Estimates for ideal, clean interfaces

When P63/mmc PdTe(0001) on Im-3m Ta(110) is calculated with ML-predicted r²SCAN+rVV10, the work of separation is 3.61 J/m². When V(110) (Im-3m)/NaI(100) (Fm-3m) is calculated with ML-predicted r²SCAN+rVV10 (remark: this method failed a lab check: work of separation), the work of separation is 0.56 J/m². We ran ML-predicted r²SCAN+rVV10 on P63/mcm Ti5Si3(10-10) on Fd-3m YIr2(110) and found that its work of separation is 5.74 J/m². When Zr3Te(110) (I-4)/SiSe2(110) (Ibam) is calculated with ML-predicted r²SCAN+rVV10 (remark: this method failed a lab check: work of separation), the work of separation is 2.51 J/m². We ran ML-predicted r²SCAN+rVV10 on AgMg(110) on OsO2(110) (rutile structure) (remark: this method has passed no lab check, and failed one on pairs that react) and found that its work of separation is 2.44 J/m². When TaGe2(0001) (P6222)/GeS(100) (Pnma) is calculated with ML-predicted r²SCAN+rVV10 (remark: this method failed a lab check: work of separation), the work of separation is 1.26 J/m². When P6/mmm YB2(11-20) on Pm-3m MgPd(111) is calculated with ML-predicted r²SCAN+rVV10, the work of separation is 2.76 J/m². When YbSi2(11-20) (P6/mmm)/YSi2(11-20) (P6/mmm) is calculated with ML-predicted r²SCAN+rVV10, the work of separation is 1.38 J/m². When CuAl(001) (C2/m)/NdScO3(001) (Pnma) is calculated with ML-predicted r²SCAN+rVV10 (remark: this method failed a lab check: work of separation), the work of separation is 1.67 J/m². When P213 CoSi(111) on P6/mmm LaZn5(0001) is calculated with ML-predicted r²SCAN+rVV10, the work of separation is 3.43 J/m². When Zr2Ni(110) (I4/mcm)/OsSb2(110) (Pnnm) is calculated with ML-predicted r²SCAN+rVV10 (remark: this method failed a lab check: work of separation), the work of separation is 3.16 J/m². When V8N(100) (P42/mnm)/WSi2(001) (I4/mmm) is calculated with ML-predicted r²SCAN+rVV10, the work of separation is 4.91 J/m². When Ta2C(0001) (P-3m1)/Bi2TeO6(010) (Cmce) is calculated with ML-predicted r²SCAN+rVV10 (remark: this method failed a lab check: work of separation), the work of separation is 4.5 J/m². When ZrNi3(10-10) (P63/mmc)/YSb(100) (Fm-3m) is calculated with ML-predicted r²SCAN+rVV10, the work of separation is 2.4 J/m². When Fd-3m Ge(111) on Fm-3m CaO(100) is calculated with ML-predicted r²SCAN+rVV10, the work of separation is 0.8 J/m². When TmAu(110) (Pm-3m)/CuAl(10-1) (C2/m) is calculated with ML-predicted r²SCAN+rVV10, the work of separation is 2.49 J/m². When Y2Ti2O7(100) (Fd-3m)/NaF(100) (Fm-3m) is calculated with ML-predicted r²SCAN+rVV10, the work of separation is 0.42 J/m². When Cu(100) (Fm-3m)/CuAu3(111) (Pm-3m) is calculated with ML-predicted r²SCAN+rVV10, the work of separation is 2.98 J/m². When Fd-3m YRh2(110) on R-3c LaAlO3(11-20) is calculated with ML-predicted r²SCAN+rVV10 (remark: this method failed a lab check: work of separation), the work of separation is 1.88 J/m². When P-3m1 PtSe2(0001) on P63/mmc Be(0001) is calculated with ML-predicted r²SCAN+rVV10, the work of separation is 0.49 J/m². When the interface between CuAu(101) and Ta2Si(101) is calculated with ML-predicted r²SCAN+rVV10 (remark: this method has passed no lab check, and failed one on pairs that react), the work of separation is 3.3 J/m². When P-3m1 Ti2O(0001) on C2/c SrAl4O7(100) is calculated with ML-predicted r²SCAN+rVV10 (remark: this method failed a lab check: work of separation), the work of separation is 1.9 J/m². When Nb(110) (Im-3m)/CsF(100) (Fm-3m) is calculated with ML-predicted r²SCAN+rVV10 (remark: this method failed a lab check: work of separation), the work of separation is 0.52 J/m². We ran ML-predicted r²SCAN+rVV10 on Nb3Ge(111) (Pm-3n)/PbTi3O7(001) (P21/m) (remark: this method failed a lab check: work of separation) and found that its work of separation is 2.57 J/m². We ran ML-predicted r²SCAN+rVV10 on Sc(0001) on YVO4(110) (zircon structure) (remark: this method failed a lab check: a work of adhesion's change between two substrates) and found that its work of separation is 2.49 J/m². We ran ML-predicted r²SCAN+rVV10 on the interface between Sr(001) and B-terminated HfB2(0001) (remark: this method has passed no lab check, and failed one on pairs that react) and found that its work of separation is 2.97 J/m². When NiMnSb(110) (F-43m)/4H SiC(0001)A is calculated with ML-predicted r²SCAN+rVV10 (remark: this method failed a lab check: work of separation), the work of separation is 3.11 J/m². We ran ML-predicted r²SCAN+rVV10 on Pnma PdGe(011) on Pmmn RuB2(001) and found that its work of separation is 2.66 J/m². We ran ML-predicted r²SCAN+rVV10 on TiO2(112) (I41/amd)/InGaN2(010) (Pmc21) [wurtzite (10-10)] and found that its work of separation is 1.16 J/m². We ran ML-predicted r²SCAN+rVV10 on Rh(110) (Fm-3m)/LaCuOS(001) (P4/nmm) (remark: this method failed a lab check: work of separation) and found that its work of separation is 2.68 J/m². When F-43m ZnSe(110) on P-4m2 Si3Ge(112) [diamond structure (110)] is calculated with ML-predicted r²SCAN+rVV10, the work of separation is 1.87 J/m². When Mg(10-11) (P63/mmc)/Zn2SnO4(001) (Imma) [spinel (100)] is calculated with ML-predicted r²SCAN+rVV10 (remark: this method failed a lab check: work of separation), the work of separation is 1.77 J/m².